Rough figures, taken from calculations and perturbed at random

θ-Al2O3, F on O's site next to Mg on Al's site by approximate HSE06 -> (0/-2) level measured from the valence band maximum 6.89 eV
HfZrO4 (Pc), one Ga atom in place of a host Hf atom and Si on the Hf sublattice on neighbouring sites, an ordered alloy by approximate HSE06 (remark: the host may rearrange around Ga_Hf–Si_Hf(+1)) -> +1/0 level relative to the VBM 0.61 eV
monoclinic HfO2, Ca occupying one Hf site and one In atom in place of a host Hf atom on neighbouring sites by approximate HSE06 (remark: the host may rearrange around Ca_Hf–In_Hf(0); the host may rearrange around Ca_Hf–In_Hf(-1)) -> ε(0/-1) referenced to the valence band edge 1.08 eV
HfSiO4 (I41/amd), 1NN complex of the Y-on-Hf substitution with the Al-on-Si substitution by approximate HSE06 -> -1/-2 thermodynamic level (from VBM) 1.34 eV
beta-Ga2O3, one N atom in place of a host O atom with Ge occupying one Ga site as its nearest neighbour by approximate HSE06 -> +1/0 charge-state transition energy above the VBM 1.68 eV
wurtzite AlN (P63mc), substitutional Be on the Al sublattice paired with a Be_Al substitution by approximate HSE06 -> -1/-2 charge-state transition energy above the VBM 1.96 eV
diamond, O_C-V_C pair by approximate HSE06 -> energy of the -1/-2 transition above the valence band top 5.22 eV
4H-SiC, B occupying one C site as a nearest neighbour of O at an interstitial site by approximate HSE06 -> ε(+2/+1) referenced to the valence band edge 0.02 eV